# Machine-learning estimates

SrVF6 (P2/c) by ML-r2SCAN meta-GGA -> valence-band hole effective mass 22.7 m₀
Si2TcCl4F8 (Pbca) by ML-r2SCAN+rVV10 -> valence-band hole effective mass 21.7 m₀